Estimates for ideal, clean interfaces

Calculations on Fm-3m Pt(111) on P-3m1 Mg3Sb2(0001) with ML-r²SCAN+rVV10 (remark: this method failed a lab check: work of separation) yield an interface separation energy of 2.46 J m-2. Calculations on P4/nmm TaMoN(001) on Fm-3m Co(100) with ML-r²SCAN+rVV10 yield an interface separation energy of 2.59 J m-2. Calculations on a film of Zr(0001) on NbC(100) with ML-r²SCAN+rVV10 yield an interface separation energy of 3.5 J m-2. Calculations on a film of CoB(001) on ZnTe(100) with ML-r²SCAN+rVV10 (remark: this method failed a lab check: work of separation) yield an interface separation energy of 1.39 J m-2. Calculations on Fm-3m Co2FeGa(100) on Fm-3m YP(100) with ML-r²SCAN+rVV10 yield an interface separation energy of 2.85 J m-2. With ML-r²SCAN+rVV10, we obtain for Fm-3m Yb(100) on Fm-3m ThSe(100) an interface separation energy of 1.01 J m-2. Calculations on Ni(111)/SrVO3(110) (cubic perovskite type) with ML-r²SCAN+rVV10 (remark: this method has passed no lab check, and failed one on pairs that react) yield a work of interfacial separation per unit area of 1.48 J m-2. Calculations on Pm-3m LaPd3(110) on Pbcn Mo2C(010) with ML-r²SCAN+rVV10 yield an interface separation energy of 3.52 J m-2. Calculations on a film of IrF3(10-11) on HfO2(001) (Pbca) with ML-r²SCAN+rVV10 yield an interface separation energy of 1.52 J m-2. With ML-r²SCAN+rVV10, we obtain for a film of HfIr3(100) on CaF2(111) (remark: this method failed a lab check: work of separation) an interface separation energy of 0.84 J m-2. Calculations on a film of LaSb(100) on HfSe2(0001) with ML-r²SCAN+rVV10 (remark: this method failed a lab check: work of separation) yield an interface separation energy of 0.48 J m-2. Calculations on Ag(111)/Si-terminated Mo3Si(110) (A15 type) with ML-r²SCAN+rVV10 (remark: this method has passed no lab check, and failed one on pairs that react) yield a work of interfacial separation per unit area of 2.3 J m-2. With ML-r²SCAN+rVV10, we obtain for a film of VB(001) on Co2B(101) an interface separation energy of 5.66 J m-2. With ML-r²SCAN+rVV10, we obtain for Pnma Co2Si(101) on Fd-3m Si(110) (remark: this method failed a lab check: work of separation) an interface separation energy of 3.91 J m-2. With ML-r²SCAN+rVV10, we obtain for Fddd TiSi2(010) on P-3m1 CaMg2As2(10-11) (remark: this method failed a lab check: work of separation) an interface separation energy of 1.13 J m-2. Calculations on I4/mmm MoSi2(101) on P63/mmc Zn(0001) with ML-r²SCAN+rVV10 yield an interface separation energy of 1.93 J m-2. With ML-r²SCAN+rVV10, we obtain for Bi(0001) on TiO2(100) (rutile structure) (remark: this method failed a lab check: a work of adhesion's change between two substrates) a work of interfacial separation per unit area of 0.3 J m-2. With ML-r²SCAN+rVV10, we obtain for a film of V3S(110) on LaMg3(110) an interface separation energy of 2.16 J m-2. With ML-r²SCAN+rVV10, we obtain for a film of ZrC(100) on ZrSi2(010) an interface separation energy of 2.56 J m-2. With ML-r²SCAN+rVV10, we obtain for Pt(111) on NaF(110) (rock salt structure) (remark: this method failed a lab check: a work of adhesion's change between two substrates) a work of interfacial separation per unit area of 0.58 J m-2. Calculations on a film of Hf3AlN(001) on cubic SrZrO3(110) with ML-r²SCAN+rVV10 (remark: this method failed a lab check: work of separation) yield an interface separation energy of 2.04 J m-2. Calculations on a film of CoSi(111) on MgI2(0001) with ML-r²SCAN+rVV10 (remark: this method failed a lab check: work of separation) yield an interface separation energy of 0.47 J m-2. Calculations on Fddd TiGe2(111) on Cmc21 WP2(021) with ML-r²SCAN+rVV10 yield an interface separation energy of 1.43 J m-2. With ML-r²SCAN+rVV10, we obtain for a film of HfH2(101) on MgB2(10-10) an interface separation energy of 3.57 J m-2.